formula, space group, theory, remark, result
YCuAu₅, No. 123, ML-r²SCAN, -, R(450 nm) 49.7 %
Sr₄YAg₅Sn₉Pd₅, No. 65, ML-r²SCAN, -, Debye temperature 206 K
K3LaTe3, C2/m, ML-r²SCAN+rVV10, -, F_vib(100 K) 7.4 meV atom⁻¹
CoRu₂Al₃, No. 123, ML-r²SCAN, -, bulk/shear modulus ratio 1.66
Si₂Np₂RhS₆, No. 202, ML-r²SCAN+rVV10, -, √⟨v_F²⟩ 1.41 ×10⁵ m/s
Ti₂AuZn, No. 225, ML-r²SCAN, -, √⟨v_F²⟩ 4.42 ×10⁵ m/s
Ba₄PtB₂Zn₂, No. 12, ML-r²SCAN+rVV10, -, ε2 at 5 eV excluding the intraband (Drude) term 3.88
TiNiSrPt, No. 47, ML-r²SCAN, -, VLT (10 nm film) 27.1 %
Ni2PtSi, Fmmm, ML-r²SCAN, -, L* value 82.0
MgZr₆Rh₅, No. 71, ML-r²SCAN, -, "optical dielectric constant (imaginary part, 633 nm) 16.5"
RbZnTbSe₃, No. 63, ML-HSE06, 4f levels left out, predicted min. direct gap 3.06 eV
Ca₃PdIn₃Sn₂, No. 189, ML-r²SCAN, -, R(633 nm) 60.4 %
LaNi₂SnP, No. 129, ML-r²SCAN, -, ε2 at 0.75 eV excluding the intraband (Drude) term 30.3
Gd₄H₁₄K₂O₉P₄, No. 14, ML-r²SCAN+rVV10 shifted to the HSE06 gap, -, Δn (long-wavelength limit) 0.0206
Al(100) (Fm3̄m) grown on Hf₂S(0001) (P6₃/mmc), -, ML-r²SCAN+rVV10, -, closest atomic contact across the interface 2.77 Å
Hf₂MnZn₃Ga₁₈Ge, No. 156, ML-r²SCAN, -, net magnetization 0.001 μB per atom